- Bi3Co on amorphous Al2O3 with 7 O/nm² between them: ML-r²SCAN (remark: a learned potential made the glass; this method failed a lab check) effective work function 5.08 eV
- IrTc/ZrO₂ interface: ML-r²SCAN (remark: a learned potential made the glass; this method failed a lab check) effective work function 4.51 eV
- largely disordered HfPt/Al₂O₃ interface: ML-r²SCAN (remark: a learned potential made the glass; this method failed a lab check) effective work function 3.80 eV
- PtPb/SiO₂ interface: ML-r²SCAN (remark: a learned potential made the glass; this method failed a lab check) effective work function 3.87 eV
- LuSi₃/ZrO₂ interface, interfacial oxygen 7 nm⁻²: ML-r²SCAN (remark: a learned potential made the glass; this method failed a lab check) effective work function 3.71 eV
- Ni₃Mo/Al₂O₃ interface, interfacial oxygen 4.5 nm⁻²: ML-r²SCAN (remark: a learned potential made the glass; this method failed a lab check) effective work function 5.14 eV
- Zr₃Ca/SiO₂ interface: ML-r²SCAN (remark: a learned potential made the glass; this method failed a lab check) effective work function 3.00 eV
- crystalline Rh3TaN4 on amorphous ZrO2: ML-r²SCAN (remark: a learned potential made the glass; this method failed a lab check) effective work function 4.18 eV
- crystalline ZrWC2 on amorphous HfO2: ML-r²SCAN (remark: a learned potential made the glass; this method failed a lab check) effective work function 4.01 eV
- crystalline W₃AlN₄/ZrO₂ interface: ML-r²SCAN (remark: a learned potential made the glass; this method failed a lab check) effective work function 4.13 eV
- Ni₃Pt/HfO₂ interface, interfacial oxygen 4.5 nm⁻²: ML-r²SCAN (remark: a learned potential made the glass; this method failed a lab check) effective work function 5.37 eV
- crystalline HfMoN₂/SiO₂ interface: ML-r²SCAN (remark: a learned potential made the glass; this method failed a lab check) effective work function 3.40 eV